Surrogate-model predictions

* HfW2(111) on Mo(100): ML-predicted r2SCAN+rVV10 work of separation W_sep 5.4 J/m^2
* Pt2Si(112) on YScO3(100): ML-predicted r2SCAN+rVV10 (remark: this method failed a lab check: work of separation) work of separation W_sep 1.63 J/m^2
* Fm-3m MnS(100) on Fd-3m MgIn2S4(100): ML-predicted r2SCAN+rVV10 work of separation W_sep 0.65 J/m^2
* Li(110)/YTaO4(010) stack: ML-predicted r2SCAN+rVV10 (remark: this method failed a lab check: a work of adhesion's change between two substrates) work of separation W_sep 1.18 J/m^2
* Tm(10-10) on bcc W(110): ML-predicted r2SCAN+rVV10 work of separation W_sep 3.54 J/m^2
* TiSe2(0001) on Pt(100): ML-predicted r2SCAN+rVV10 work of separation W_sep 1.62 J/m^2
* P63/mmc WB2(0001) on R-3 CaPtF6(11-20): ML-predicted r2SCAN+rVV10 (remark: this method failed a lab check: work of separation) work of separation W_sep 4.22 J/m^2
* Fm-3m Au(111) on P-3m1 Ba5Ta4O15(0001): ML-predicted r2SCAN+rVV10 (remark: this method failed a lab check: work of separation) work of separation W_sep 0.58 J/m^2
* WP2(010) on PdAs2(100): ML-predicted r2SCAN+rVV10 work of separation W_sep 1.43 J/m^2
* Ni3C(01-12) on Ca2GeO4(100): ML-predicted r2SCAN+rVV10 (remark: this method failed a lab check: work of separation) work of separation W_sep 1.18 J/m^2
* Mo3Si(100) on ScNbO4(110): ML-predicted r2SCAN+rVV10 (remark: this method failed a lab check: work of separation) work of separation W_sep 1.94 J/m^2
* NiS(02-21) on AgAlTe2(101): ML-predicted r2SCAN+rVV10 (remark: this method failed a lab check: work of separation) work of separation W_sep 0.53 J/m^2
* ZrRu(100) on NdOBr(001): ML-predicted r2SCAN+rVV10 (remark: this method failed a lab check: work of separation) work of separation W_sep 0.78 J/m^2
* KPrS2(10-14) on BaBiO3(111): ML-predicted r2SCAN+rVV10 work of separation W_sep 1.05 J/m^2
* Ta4N5(100) on Ni3Si(100): ML-predicted r2SCAN+rVV10 work of separation W_sep 3.41 J/m^2
* Sc5Ge3(10-11) on Sr2NI(10-14): ML-predicted r2SCAN+rVV10 (remark: this method failed a lab check: work of separation) work of separation W_sep 1.28 J/m^2